To the reader: each result here is what a machine-learned model estimates the named functional would give, not a calculation or measurement. Some random noise has been added.

Turning to the dopant-decorated vacancy S2BV in diamond cubic Si (Fd-3m) (remark: all defects neutral), the ML-HSE06 overall binding energy amounts to 6.3 eV.
ML-r²SCAN | the Ga-on-Si substitution where VIr3 meets SiGe (110) (remark: an idealized interface) | segregation energy (best interface site versus semiconductor bulk, negative values favour pile-up) | -0.1 eV
The value we adopt for the ML-r²SCAN segregation energy of one Ti atom in an interstitial position at the plane of contact between Na (bcc) and Si (110) (remark: an idealized interface) is -1.4 eV.
For a system consisting of the Zr-Al pair (Zr(i)–Al(Ge)) in α-germanium, the ML-HSE06 association energy (> 0 is attractive) for neutral pair from neutral constituents is 1.27 eV.
The ML-HSE06 functional places the E_b for neutral pair from neutral constituents (positive = bound) for a platinum interstitial adjacent to substitutional oxygen in diamond cubic Si (Fd-3m) at 2.37 eV.
As for the W_i-Sc_Si complex in silicon (Si), the pairing energy for neutral pair from neutral constituents (> 0 is attractive) with ML-HSE06 comes out at 2.6 eV.
ML-r²SCAN relaxed separation energy per unit area for Au (111) deposited over C at a dose of 9.1e14 cm^-2 on Ta2Si (112) (CuAl2 structure) (remark: not checked against measurements): about 1.3 J m⁻².
For the interface segregation energy of the S-on-Ge substitution placed at the TaC-on-Ge (110) interface (remark: an idealized interface), ML-r²SCAN yields -3.2 eV.
Using ML-HSE06, we find that the total binding energy (fully separated minus clustered, neutral charge states throughout) for the dopant-decorated vacancy ZnCV in Si-I is 2.5 eV.
In ML-r²SCAN, the segregation energy (energy change on moving the dopant from inside the semiconductor to its most stable interface site) associated with N occupying one Ge site at the junction of Pt (fcc) and Ge (111) (remark: an idealized interface) is -1.90 eV.
The neutral-interstitial binding energy that ML-HSE06 assigns to interstitial Fe attached to the vacancy-dopant cluster Te2V in silicon-I is about 2.19 eV.
The predicted best-site segregation energy for a single S interstitial at the junction of TiN (rock salt) and Ge (100) (remark: an idealized interface), using ML-r²SCAN, is -4.22 eV.
System: the Sb-on-S substitution as a nearest neighbour of an extra Co atom on the monolayer in WS2 monolayer; functional: ML-HSE06; pair stabilization energy (energy saved by combining two neutral defects into a neutral complex): 1.4 eV.
